Surrogate-model predictions for materials that may not exist

| formula | symmetry | theory | result |
|---|---|---|---|
| Ba4SrHf5O15 | R-3m | ML-HSE06, on the structure from r²SCAN | electronic permittivity in HSE06 4.08 |
| Rb$_{6}$Ge$_{3}$MoCl$_{22}$ | Cm | ML-r²SCAN+rVV10 and HSE06 | electronic permittivity 2.86 |
| CeCuNTe | P2/c | ML-r²SCAN | electronic permittivity 17.6 |
| Li$_{15}$BaAl$_{4}$O$_{9}$F$_{11}$ | Pm | ML-r²SCAN | electronic permittivity by r2SCAN 2.40 |